According to ML-r2SCAN, the Sc-Mg-In-Zn compound ScMgInZn (Pmmm, orthorhombic) has a hydrostatic bulk modulus of 66 GPa.